Estimated by a model fitted to DFT

{"compound": "ordered crystalline IGZO", "system": "interstitial selenium diffusion, +4 charge state", "method": "estimated r2SCAN", "migration barrier [eV]": 1.7}
{"compound": "α-stannous oxide", "system": "vacancy–beryllium complex (V_O–Be_i)", "method": "ML-estimated HSE06", "binding energy (positive if they attract) (v_O(0) + Be_i(+2) → v_O–Be_i(+2)) [eV]": 0.96}
{"compound": "beta-silicon carbide", "system": "beryllium–scandium complex (BeC–ScC)", "method": "ML-estimated HSE06", "binding energy (positive if they attract) (between neutral defects) [eV]": 2.25}
{"compound": "C-type yttria", "system": "tellurium–tungsten complex (TeO–WY)", "method": "ML-estimated HSE06", "binding energy (positive if they attract) (between neutral defects) [eV]": 1.32}
{"compound": "zinc(II) oxide (ZnO)", "system": "carbon–carbon complex (CO–CZn)", "method": "ML-HSE06", "binding energy (positive if they attract) (Fermi level at the conduction band's bottom) [eV]": 2.86}
{"compound": "2H-MoS2", "space_group": "P63/mmc", "system": "F on S's site next to interstitial Cu", "method": "ML-HSE06", "binding energy (positive if they attract) (Fermi level at mid-gap) [eV]": 0.42}
{"compound": "garnet Y3Al5O12", "system": "iodine–vacancy pair moving on the oxygen sublattice, +3 charge state", "method": "ML-r2SCAN", "migration barrier [eV]": 2.77}
{"compound": "β-gallium(III) oxide", "space_group": "C2/m, monoclinic", "system": "bromine–zinc complex (BrO–ZnGa)", "method": "surrogate HSE06", "binding energy (positive if they attract) (Fermi level at the conduction band's bottom) [eV]": 0.89}
{"compound": "alpha-aluminum oxide", "space_group": "R-3c, rhombohedral", "system": "beryllium–chlorine complex (BeAl–ClO)", "method": "ML-HSE06", "binding energy (positive if they attract) (between neutral defects) [eV]": 8.47}
{"compound": "gallium(III) nitride (GaN)", "system": "copper–hydrogen complex (Cu_i–H_i)", "method": "surrogate HSE06", "remark": "shallow levels aren't counted", "transition level above valence band (+2/0) [eV]": 2.14}
{"compound": "β-Si3N4", "space_group": "P63/m", "system": "B on Si's site next to In on Si's site", "method": "ML-estimated HSE06", "binding energy (positive if they attract) (Fermi level at the conduction band's bottom) [eV]": -0.38}
{"compound": "α-quartz germania", "system": "beryllium–manganese complex (BeGe–MnGe)", "method": "ML-estimated HSE06", "binding energy (positive if they attract) (Be_Ge(-2) + Mn_Ge(0) → Be_Ge–Mn_Ge(-2)) [eV]": 0.4}